A fitted model's guesses for possibly hypothetical materials (not calculations)

Formula  Space group  Case  Theory  Remark  Result
LaTaGe3  P63/mmc  (11-20) surface  ML-r2SCAN+rVV10  -  vacuum work function 4.4 eV
MgCaSiSe4  Pnma, No. 62  selenium self-interstitial  ML-r2SCAN with HSE06 band edges  further charges may be stable  (1+/0) donor level above the valence band 0.6 eV
hexagonal MoSe2(0001) with a trigonal Sc2C(01-11) overlayer  -  -  ML-r2SCAN+rVV10 with HSE06 band edges  this method failed a lab check  n-type Schottky barrier 0.5 eV
Ag3Cu3Ta2Te4S4  C2/m, No. 12  -  ML-r2SCAN and r2SCAN+rVV10  -  ε_inf 7.1